Properties predicted by machine learning for materials that may not exist:

We ran ML-r2SCAN+rVV10 on TiS3 monolayer contacted by Nb (110) and found that its energy per unit area to separate the interface into unrelaxed slabs is 6.3 J/m².
We ran ML-r2SCAN+rVV10 on monolayer Sb2Te3 on Cd(0001) and found that its energy per unit area to separate the interface into unrelaxed slabs is 0.5 J/m².